Output of a DFT surrogate for known or invented materials.

crystal & symmetry & theory & result \\
\hline
Ca2NdSbO6 & P4/nbm & ML-r²SCAN & mean phonon frequency 326 cm-1 \\
Ba2SmSbO6 & Fm-3m & ML-r²SCAN & minimum lattice thermal conductivity 1.12 W/(m K) \\
Cl6 Cs2 Lu1 Na1 & Pmmn, #59 & ML-r²SCAN+U+rVV10 & widest phonon gap 41 cm-1 \\
Fe3 Ga4 Ru1 & P4/mmm, #123 & ML-r²SCAN & cohesive energy 4.07 eV/atom \\
Al2 B2 Mn5 & Cmce, #64 & ML-r²SCAN & volume 11.4 Å³ per atom \\
S4 Y3 & I4/mmm, #139 & ML-r²SCAN & reflectance (650 nm) 7.5 % \\
Mg1 Pd1 Rh2 & Fm-3m, #225 & ML-r²SCAN & predicted band gap with spin-orbit coupling 0.00 eV \\
Ag2 Ca1 Sn1 & P4/mmm, #123 & ML-r²SCAN & highest plasma frequency 5.62 eV \\
Ir1 La4 Ni12 & Im-3m, #229 & ML-r²SCAN & hydrostatic bulk modulus 125 GPa \\
Cr2 In4 Ir6 Ni2 Sc1 & Pnma, #62 & ML-r²SCAN & highest plasma frequency 2.64 eV \\
Tl4Sn5Se12 & P-1 & ML-r²SCAN+rVV10 & distance to the next conduction band 0.09 eV \\
Cu2 O4 Si1 & P4$_{2}$/mcm, #132 & ML-r²SCAN+U & lead of parallel spins over the best other order -13 meV per magnetic atom \\